Estimated by a model fitted to DFT

At the ML-estimated DFT-HSE06 level, a Mn–W defect pair (Mnᵢ–W_B) in zincblende BAs shows a pairing energy (neutral defects, isolated defects minus complex) of 0.95 eV. According to ML-estimated DFT-HSE06, a N–I defect pair (N_O–I_O) in bixbyite In₂O₃ [Ia-3, no. 206] has a pairing energy (I_O• + N_O•••• ⇌ (I_O–N_O)•••••, isolated defects minus complex) of -1.29 eV. According to ML-estimated DFT-HSE06, a S–P defect pair (S_As–P_In) in CuAu-type InGaAs₂ (chemically ordered alloy) has a pairing energy (EF at midgap, isolated defects minus complex) of 0.21 eV. According to surrogate DFT-HSE06, a Si–Li defect pair (Si_N–Li_Al) in AlN has a pairing energy (Li_Al× + Si_N•• ⇌ (Li_Al–Si_N)••, isolated defects minus complex) of 5.42 eV. At the surrogate DFT-HSE06 level, a Sb–As defect pair (Sb_La–As_O) in A-La₂O₃ shows a pairing energy (As_O••••• + Sb_La•• ⇌ (As_O–Sb_La)•••••••, isolated defects minus complex) of -0.43 eV. At the ML-predicted DFT-HSE06 level, a Ti–Be defect pair (Ti_C–Be_C) in C [Fd-3m, no. 227] shows a pairing energy (Be_C′ + Ti_C× ⇌ (Be_C–Ti_C)′, isolated defects minus complex) of 2.01 eV. According to ML-predicted DFT-HSE06, a Mg–Cd defect pair (Mg_Si–Cd_Si) in Si₂N₂O [Cmc2₁, no. 36] has a pairing energy (neutral defects, isolated defects minus complex) of 1.46 eV. According to surrogate DFT-HSE06, a vacancy of O next to interstitial Co in alpha-Al2O3 [R-3c] has a pairing energy (V_O× + Coᵢ• ⇌ (V_O–Coᵢ)•, isolated defects minus complex) of 1.34 eV. According to estimated DFT-HSE06, a Sr–Cu defect pair (Sr_Hf–Cu_Zr) in HfZrO₄ [Pc, no. 7] (chemically ordered alloy) has a pairing energy (neutral defects, isolated defects minus complex) of 1.46 eV. According to ML-DFT-HSE06, a vacancy–N defect pair (V_Hf–N_O) in o-HfO₂ [Pca2₁, no. 29] has a pairing energy (N_O× + V_Hf′ ⇌ (N_O–V_Hf)′, isolated defects minus complex) of 3.55 eV. At the surrogate DFT-HSE06 level, Re on Ga's site next to interstitial Li in β-Ga2O3 [C2/m] shows a pairing energy (Re_Ga• + Liᵢ• ⇌ (Re_Ga–Liᵢ)••, isolated defects minus complex) of -0.38 eV. At the ML-DFT-HSE06 level, a vacancy–Sr defect pair (V_N–Sr_Si) in β-Si₃N₄ shows a pairing energy (EF at midgap, isolated defects minus complex) of 4.19 eV. At the surrogate DFT-HSE06 level, an O–P defect pair (Oᵢ–P_Ga) in InGaZnO₄ [P2/m, no. 10] (chemically ordered alloy) shows a pairing energy (neutral defects, isolated defects minus complex) of 2.32 eV. At the ML-DFT-HSE06 level, a Fe–Ba defect pair (Feᵢ–Ba_Zr) in monoclinic ZrO₂ shows a pairing energy (Ba_Zr′′ + Feᵢ•• ⇌ (Ba_Zr–Feᵢ)×, isolated defects minus complex) of 1.3 eV. At the ML-DFT-HSE06 level, a Li–Li defect pair (Liᵢ–Li_Ge) in rutile GeO₂ [P4₂/mnm, no. 136] shows a pairing energy (EF at the CBM, isolated defects minus complex) of 2.16 eV. At the ML-predicted DFT-HSE06 level, a H–F defect pair (Hᵢ–Fᵢ) in Si shows a pairing energy (neutral defects, isolated defects minus complex) of 2.07 eV.